Predictions of a model fitted to DFT for possibly hypothetical materials (not first-principles results)

| compound | space group | system | theory | remark | result |
|---|---|---|---|---|---|
| Ca<sub>2</sub>Ni<sub>5</sub>Si | I4mm | - | ML-DFT-r2SCAN | - | plasma frequency 2.5 eV |
| hexagonal ZrB<sub>2</sub>(0001) on top of hexagonal SrIn<sub>2</sub>P<sub>2</sub>(0001) | - | - | ML-r2SCAN+rVV10 | this method failed a lab check | work of separation 3.0 J/m² |
| HfTi<sub>3</sub>Zn<sub>12</sub>Rh<sub>4</sub>(20-1) | Cm | - | ML-DFT-r2SCAN | - | work function 4.3 eV |
| Ag2CdTe2 | R-3m | (0001) surface | ML-r2SCAN+rVV10 | - | surface energy 0.3 J/m² |
| double perovskite Sc<sub>2</sub>NiMnO<sub>6</sub> | - | - | ML-r2SCAN+U, with HSE06's ε∞ | - | static permittivity 20 |
| Fe<sub>2</sub>SiB<sub>2</sub> | P4/mbm | B and Fe on each other's sites, charge: 0 | ML-DFT-r2SCAN | - | energy to exchange two nearby atoms 3.5 eV |
| In0.125Ga0.875As/In0.0625Al0.0625Ga0.875As on In0.5625Al0.4375P(001) | - | - | ML-HSE06+SOC | this method failed a lab check | electron barrier from the first layer into the second 0.1 eV |
| In<sub>2</sub>SiS | I-42d | S on the In site | ML-DFT-HSE06 | further charges may be stable | transition level above valence band (+1/0) 0.3 eV |
| GaAsSb (Sb fraction 0.1875)/GaAsSb (Sb fraction 0.5) heterojunction grown on InP(110) | - | - | ML-HSE06+SOC | this method failed a lab check | electron barrier from the first layer into the second 0.3 eV |
| Cu<sub>2</sub>BiO<sub>4</sub> | I4<sub>1</sub>/a | Cu and Bi on each other's sites, charge: 0 | ML-DFT-r2SCAN | - | energy to exchange two nearby atoms 2.6 eV |
| amorphous Zr92Al8 oxynitride with 23% N | - | - | ML-r2SCAN+rVV10 | a learned potential made the glass | formation energy -3.1 eV/atom |
| cubic LiCl(100) on top of rhombohedral NaBiO<sub>3</sub>(0001) | - | - | ML-r2SCAN+rVV10 | this method failed a lab check | work of separation 0.3 J/m² |